Estimated by a model fitted to DFT

[ML-hybrid DFT (HSE06)] wurtzite GaN in P63mc, La on Ga's site next to Sc on Ga's site: Eb (La_{Ga}⁺ + Sc_{Ga}⁰ ⇌ (La_{Ga}–Sc_{Ga})⁺, > 0 is attractive) = 0.08 eV